Crystal	Symmetry	Theory	Product of bulk resistivity and mean free path (ρ0λ) along the optimal axis [×10⁻¹⁶ Ω m²]
cobalt gallium phosphide (Co4GaP3)	Pm	ML-DFT (r2SCAN)	14
La24Zn5In9Co16As6	P1	ML-DFT (r2SCAN)	36
VMoZn2 intermetallic	P4/mmm	ML-DFT (r2SCAN)	11
strontium manganese gallium oxide (Sr3Mn2GaO9)	P-3m1	ML-r2SCAN+U	35
silver gold aluminum telluride (AgAu2AlTe4)	I-42m	ML-r2SCAN+rVV10	21
V3IrMg2	P4/mmm	ML-DFT (r2SCAN)	18
Ca5Pd2Pt intermetallic	I4/mcm	ML-DFT (r2SCAN)	28
ZrCo6Al5 intermetallic	C2/m	ML-DFT (r2SCAN)	16
IrPt2Rh intermetallic	I4/mmm	ML-DFT (r2SCAN)	4.9
cobalt antimonide (Co2Sb)	I4/mmm	ML-DFT (r2SCAN)	11
Hf5Mn6GaPd3S20	C2/m	ML-DFT (r2SCAN)	83
Fe3AlTe2	P63/mmc	ML-DFT (r2SCAN)	18
Lu6Ga18FeOs3 intermetallic	I41md	ML-DFT (r2SCAN)	26
barium palladium germanide (Ba2Pd3Ge)	R-3m	ML-DFT (r2SCAN)	14
Sc4Pt5Au intermetallic	C2/m	ML-DFT (r2SCAN)	14
Sr7LaMn2Cr3Ga2	P1	ML-DFT (r2SCAN)	41
Sc5Ru4Sn intermetallic	P4/mmm	ML-DFT (r2SCAN)	10
barium strontium indium nitride (BaSr8In2N3)	P2/m	ML-r2SCAN+rVV10	42
VCr5Zr6 intermetallic	Cmmm	ML-DFT (r2SCAN)	15
La4PdCu intermetallic	R3m	ML-DFT (r2SCAN)	24
YIn5Rh	Cmmm	ML-DFT (r2SCAN)	14
Ti3Pd4 intermetallic	R-3	ML-DFT (r2SCAN)	19
Sc6Ti2PS3	C2/m	ML-DFT (r2SCAN)	28
ThMn3Co9Si6Ge2	C2/c	ML-DFT (r2SCAN)	23